Estimated by a model fitted to DFT

Q: What does ML-predicted HSE06 give for Ga on Si's site next to Sn on Si's site in α-quartz SiO2 (P3221)?
A: The E_b (Ga_Si^+1 + Sn_Si^0 ⇌ (Ga_Si-Sn_Si)^+1, energy cost of separating the pair) is 0.17 eV.

Task: estimate the ML-HSE06 result for a fluorine–barium defect pair (F_i–Ba_Si) in 4H-SiC (P63mc, No. 186).
Answer: E_b (p-type limit, E_F = E_v, energy cost of separating the pair) 1.28 eV

Q: What does surrogate HSE06 give for a cobalt–selenium defect pair (Co_i–Se_O) in beta-Ga2O3 (C2/m, No. 12)?
A: The E_b (Se_O^0 + Co_i^+2 ⇌ (Se_O-Co_i)^+2, energy cost of separating the pair) is 0 eV.

Task: estimate the ML-predicted HSE06 result for Mg on Ti's site next to interstitial Cr in anatase TiO2 (I41/amd) (remark: shallow levels aren't counted).
Answer: donor level (0/+1) above E_v 2.47 eV

Q: What does estimated HSE06 give for a germanium–germanium defect pair (Ge_Ti–Ge_Sr) in antiferrodistortive SrTiO3 (remark: shallow levels aren't counted)?
A: The transition level (−2/0) above E_v is 3.35 eV.

Q: What does estimated r²SCAN give for nitrogen hopping between interstitial positions in Al2O3 (C2/m, No. 12) (θ-phase, singly positive)?
A: The migration barrier is 1.54 eV.

Task: estimate the ML-HSE06 result for a potassium–gallium defect pair (K_i–Ga_Zr) in monoclinic ZrO2 (remark: shallow levels aren't counted).
Answer: double donor level (+1/+2) above E_v 0.37 eV

Q: What does ML-predicted HSE06 give for K on Zn's site next to Na on Zn's site in zinc-blende ZnSe (F-43m) (remark: shallow levels aren't counted)?
A: The donor level (0/+1) above E_v is 0.05 eV.